Q: What does ML-GW (G0W0 from r2SCAN) give for PbHfO4 (space group #88)?
A: The estimated min. direct gap (incl. SOC) is 2.99 eV.

Q: What does ML-r2SCAN+U shifted to the HSE06 gap give for Ba8Mn3CuMo4O24 (space group #1)?
A: The limiting efficiency of a 0.5-micrometre-thick solar cell based on the direct absorption spectrum is 17.8 %.